Machine-learning estimates, not calculations

At the estimated HSE06 level, Lu on Ga's site next to Si on O's site in beta-Ga2O3 (space group C2/m) shows a pair binding energy for a Fermi level at the host's own trapped hole's level of -0.43 eV.
At the ML-predicted HSE06 level, W occupying one La site in the first coordination shell of Cl on the O sublattice in rhombohedral LaAlO3 shows a fixed-charge binding energy (q = +3) of 0.16 eV.
According to ML-estimated HSE06, the Li_Ga-Cu_i complex in wurtzite GaN has a complex binding energy, Li_Ga(-1) + Cu_i(+2) → Li_Ga–Cu_i(+1) of 2.89 eV.
According to surrogate HSE06, the nearest-neighbour configuration of substitutional Lu on the Be site and substitutional N on the O site in wurtzite BeO (space group P63mc) has a binding energy (positive if they attract) (Lu_Be(+1) + N_O(+1) → Lu_Be–N_O(+2)) of 0.18 eV.
At the ML-estimated HSE06 level, a nearest-neighbor pair of interstitial H and Sc substituting for Hf in zircon-type HfSiO4 shows a E_B (neutral) of 6.31 eV.
According to estimated HSE06, a nearest-neighbor pair of silicon at a hafnium site and arsenic replacing a hafnium atom in Hf0.5Zr0.5O2 in hafnia's polar orthorhombic form, with Hf and Zr in alternate (001) planes has a binding energy (positive if they attract) (Fermi level at the host's own trapped hole's level) of 0.52 eV.
According to ML-HSE06, As on the O sublattice directly beside substitutional Li on the Ti site in rutile TiO2 has a complex binding energy, As_O(+1) + Li_Ti(-3) → As_O–Li_Ti(-2) of 0.71 eV.
According to estimated HSE06, Li on Zr's site next to N on O's site in monoclinic ZrO2 has a binding energy (positive if they attract) (Li_Zr(-3) + N_O(-1) → Li_Zr–N_O(-4)) of -0.89 eV.
At the surrogate HSE06 level, the nearest-neighbour configuration of one Be atom in place of a host Hf atom and substitutional W on the Hf site in m-HfO2 shows a fixed-charge binding energy (q = -2) of 0.19 eV.
According to ML-predicted HSE06, the C_i defect with an extra Cu atom between lattice sites as its nearest neighbour in rutile SnO2 has an energy gain upon C_i(0) + Cu_i(+1) + e⁻ → C_i–Cu_i(0) of 1.24 eV.
According to estimated HSE06, interstitial Fe next to a single Fe atom replacing Al in w-AlN has a binding energy at E_F = the valence band's top of -0.25 eV.
At the ML-predicted HSE06 level, Re on Si's site next to interstitial H in β-Si3N4 shows a complex binding energy for total charge -1 of 1.2 eV.
At the surrogate HSE06 level, the Ga_As-Hf_Ga complex in ZB GaAs shows a binding energy evaluated at mid-gap of 0.87 eV.
According to surrogate HSE06, a complex of a vacancy on the Si site and a K_i interstitial in α-quartz SiO2 (space group P3221) has a binding energy (attraction positive) for v_Si(0) + K_i(+1) → v_Si–K_i(+1) of 1.13 eV.
According to ML-estimated HSE06, Mn on Si's site next to a vacancy of C in 4H-SiC has a binding energy for E_F pinned at the conduction band's bottom of 2.03 eV.
According to ML-estimated HSE06, the 1NN complex of As on the La sublattice with the F_i defect in A-type La2O3 has a complex binding energy for total charge +3 of 0.09 eV.
At the estimated HSE06 level, Al on Mo's site next to O on S's site in 2H-MoS2 shows an energy gain upon Al_Mo(-1) + O_S(0) → Al_Mo–O_S(-1) of 0.41 eV.
At the surrogate HSE06 level, In replacing a Ge atom next to a Cu interstitial in diamond-cubic Ge (space group Fd-3m) shows a reaction energy gain for In_Ge(-1) + Cu_i(+1) → In_Ge–Cu_i(0) of 0.37 eV.
At the surrogate HSE06 level, the first-neighbour pair formed by O at a site normally held by Se and an interstitial Be atom in bulk 2H-WSe2 shows an association energy for O_Se(0) + Be_i(0) → O_Se–Be_i(0) of 0.27 eV.
According to ML-predicted HSE06, a single K atom replacing Al with the Mo_Al substitutional defect as its nearest neighbour in θ-Al2O3 has a complex binding energy, K_Al(-2) + Mo_Al(+1) → K_Al–Mo_Al(-1) of 1.28 eV.
At the ML-predicted HSE06 level, the Mg_B-F_i complex in bulk hexagonal BN shows a binding energy, neutral complex from neutral partners of 2.95 eV.
At the estimated HSE06 level, Mg on Ge's site next to Mo on Ge's site in alpha-quartz GeO2 (space group P3121) shows a pair binding energy at total charge +1 of 2.22 eV.
At the ML-predicted HSE06 level, the Na interstitial next to the Se_Si substitutional defect in Si-I shows a complex binding energy with E_F at mid-gap of 0.15 eV.
According to surrogate HSE06, a complex of a Cu atom occupying an In site and Ti at an In site in bixbyite In2O3 (space group Ia-3) has a binding energy in the neutral charge state of 1.88 eV.
According to ML-HSE06, a nearest-neighbor pair of a nitrogen atom at an interstitial site and substitutional yttrium on the zinc sublattice in wurtzite ZnO (space group P63mc) has a complex binding energy with E_F at the conduction band's bottom of 1.08 eV.
At the estimated HSE06 level, F on O's site next to a vacancy of Mg in rock-salt MgO shows a binding energy (positive if they attract) (Fermi level at the valence band's top) of 0.25 eV.
According to ML-estimated HSE06, Si on Zn's site next to interstitial Ni in zinc-blende ZnS has a binding energy, neutral complex from neutral partners of 0.6 eV.
At the ML-estimated HSE06 level, substitutional gallium on the oxygen sublattice next to a vacant copper site in cuprite Cu2O shows a binding energy (positive if they attract) (Fermi level at mid-gap) of 2.41 eV.
At the ML-predicted hybrid DFT (HSE06) level, a pair made of an arsenic atom occupying a silicon lattice site and an interstitial vanadium atom in zinc blende Si0.5Ge0.5 (an ordered alloy) shows a pairing energy (isolated defects minus complex) for As_Si (q = +1) + vanadium_i (q = 0) + e⁻ -> (As_Si–vanadium_i) (q = 0) of 0.45 eV.
According to ML-estimated HSE06, the Zr_Sc-H_i complex in bixbyite Sc2O3 has a binding energy associated with Zr_Sc(+1) + H_i(-1) → Zr_Sc–H_i(0) of 0.56 eV.